1. BeZnW2N4 (P-3m1): ML-r²SCAN static dielectric constant κ 25.7